non-crystalline Ta₁₉Al₁₈Si₆₃
functional: ML-r2SCAN
remark: a learned potential made the glass
formation energy per atom: 0.0 eV/atom

P63/mmc Ti(10-10) on I41/a ZrGeO4(112)
functional: ML-r2SCAN+rVV10 with HSE06 band edges
remark: this method failed a lab check
Φ_Bn: 1.2 eV

ZrO₂/BiSr interface
functional: ML-r2SCAN
remark: a learned potential made the glass; this method failed a lab check
EWF: 3.6 eV

bilayer PtS
functional: ML-r2SCAN+rVV10
remark: this method failed a lab check
work of separation: 0.54 J m-2

Co₂HfIrMg₂ (Pmm2), Ir vacancy (V_{Ir}) diffusion, path: the easiest
functional: ML-r2SCAN on a learned potential's paths
activation barrier for hopping: 2.4 eV

AlMnPdRh (I4̄m2)
functional: ML-r2SCAN
modulus of rigidity (G): 79 GPa

BaZnF₄ (barium zinc fluoride) (Cmc2₁)
functional: ML-r2SCAN
electron effective mass: 0.5 m_0

rock salt-structured MgO(110)/Ce(111) interface
functional: ML-r2SCAN+rVV10 with HSE06 band edges
Φ_Bn: 2.2 eV

Ti6Ge (P-6m2)
functional: ML-r2SCAN
unscreened plasma frequency: 2.2 eV

Cs₂F₁₂LiTi₃ (R3̄m)
functional: ML-r2SCAN+U
modulus of rigidity (G): 23 GPa

CaCu (Pm-3m), (110) surface
functional: an ML model of the study of adsorption in HSE06+D4 (starting from r2SCAN's structures)
HSE06-D4 adsorption energy of OH: -2.0 eV

Y(0001)/ML WSSe (S side down) contact
functional: ML-r2SCAN+rVV10
unrelaxed work of separation W_sep: 2.2 J m-2